Estimates for ideal, clean interfaces

## Pnnm PtGe2(110) on Pm-3m YZn(111)
surrogate r²SCAN+rVV10 results
interface separation energy: 3.1 J m-2

## P63/mmc Ti3AlC2(0001) on Pbam Ru5Si3(010)
surrogate r²SCAN+rVV10 results
interface separation energy: 5.1 J m-2

## Y(0001) in contact with baddeleyite-structured ZrO₂(111)
surrogate r²SCAN+rVV10 results
remark: this method failed a lab check: a work of adhesion's change between two substrates
work of interfacial separation per unit area: 1.9 J m-2

## Rh(111) on TiSi(001) (FeB structure)
surrogate r²SCAN+rVV10 results
remark: this method has passed no lab check, and failed one on pairs that react
work of interfacial separation per unit area: 4.5 J m-2

## Cmcm LaRh(010) on Fm-3m NdSb(100)
surrogate r²SCAN+rVV10 results
interface separation energy: 1.2 J m-2

## orthorhombic NiSi(111) grown on cubic TiW(110) [bcc (110)]
surrogate r²SCAN+rVV10 results
interface separation energy: 4.4 J m-2

## Pm-3m LuPd(110) on F-43m GaAs(110)
surrogate r²SCAN+rVV10 results
remark: this method failed a lab check: work of separation
interface separation energy: 1.9 J m-2

## fcc Cu(100) grown on tetragonal Ir₃Si(001)
surrogate r²SCAN+rVV10 results
interface separation energy: 4.7 J m-2

## TiSi₂(010) (Cmcm) grown on orthorhombic CaCl₂(010)
surrogate r²SCAN+rVV10 results
remark: this method failed a lab check: work of separation
interface separation energy: 0.6 J m-2

## Hf(0001) in contact with Ti-terminated TiB₂(0001)
surrogate r²SCAN+rVV10 results
remark: this method has passed no lab check, and failed one on pairs that react
work of interfacial separation per unit area: 4.4 J m-2

## cubic NaCl(110) grown on monoclinic Sr₂B₂O₅(100)
surrogate r²SCAN+rVV10 results
interface separation energy: 0.4 J m-2

## tetragonal Ba₂ZrO₄(110) grown on wurtzite-derived Zn₂PN₃(100)
surrogate r²SCAN+rVV10 results
interface separation energy: 0.9 J m-2

## I-43d Y2C3(110) on Pm-3m BaMoO3(110)
surrogate r²SCAN+rVV10 results
interface separation energy: 2.4 J m-2

## R3m NiS(02-21) on I-4 Zr3Te(110)
surrogate r²SCAN+rVV10 results
interface separation energy: 4.5 J m-2

## Cmcm YGe(111) on P4/mmm TiAlN2(001) [rock salt (100)]
surrogate r²SCAN+rVV10 results
interface separation energy: 1.6 J m-2

## rutile IrO₂(100) grown on orthorhombic CaAg(001)
surrogate r²SCAN+rVV10 results
interface separation energy: 3.1 J m-2

## tetragonal YB₄(100) grown on fcc Pd(111)
surrogate r²SCAN+rVV10 results
interface separation energy: 3.6 J m-2

## body-centered tetragonal In(001) grown on rock-salt TbTe(100)
surrogate r²SCAN+rVV10 results
interface separation energy: 0.8 J m-2

## hexagonal CrSb(101̄0) grown on trigonal La₂O₂Se(011̄1)
surrogate r²SCAN+rVV10 results
remark: this method failed a lab check: work of separation
interface separation energy: 0.6 J m-2

## fcc Pd(111) grown on cubic CaO(100)
surrogate r²SCAN+rVV10 results
remark: this method failed a lab check: work of separation
interface separation energy: 1.2 J m-2

## hexagonal Sc₅Si₃(101̄0) grown on AlB2-type YSi₂(101̄1)
surrogate r²SCAN+rVV10 results
interface separation energy: 2.3 J m-2

## Im-3m V(100) on P-6m2 WC(10-11)
surrogate r²SCAN+rVV10 results
interface separation energy: 5.5 J m-2

## B2 VTc(111) grown on tetragonal TiAl₃(112)
surrogate r²SCAN+rVV10 results
interface separation energy: 4.2 J m-2

## R-3m KErS2(10-14) on P4/nmm BaHfN2(001)
surrogate r²SCAN+rVV10 results
interface separation energy: 1 J m-2

## orthorhombic ZrTe₅(010) grown on tetragonal CdSnAs₂(101)
surrogate r²SCAN+rVV10 results
remark: this method failed a lab check: work of separation
interface separation energy: 0.3 J m-2

## cubic MgPd(111) grown on α-Mg₃Sb₂(0001)
surrogate r²SCAN+rVV10 results
remark: this method failed a lab check: work of separation
interface separation energy: 2.4 J m-2

## cubic MgPd(110) grown on monoclinic ZnSiO₃(110)
surrogate r²SCAN+rVV10 results
remark: this method failed a lab check: work of separation
interface separation energy: 1.4 J m-2

## rhombohedral Pd₂₀Te₇(112̄0) grown on α-Pt₂Si(101)
surrogate r²SCAN+rVV10 results
interface separation energy: 2.4 J m-2

## 1:2 ordered perovskite Ba₃MgNb₂O₉(101̄2) grown on tetragonal GeO₂(110)
surrogate r²SCAN+rVV10 results
interface separation energy: 1.8 J m-2

## orthorhombic Ru₂Si(001) grown on cubic LuRh₂(100)
surrogate r²SCAN+rVV10 results
interface separation energy: 3.8 J m-2

## rock-salt TbAs(100) grown on sulvanite-type Cu₃VSe₄(100)
surrogate r²SCAN+rVV10 results
remark: this method failed a lab check: work of separation
interface separation energy: 1 J m-2

## Y(0001) on BN(0001) (layered boron nitride structure)
surrogate r²SCAN+rVV10 results
remark: this method failed its lab check
work of interfacial separation per unit area: 0.4 J m-2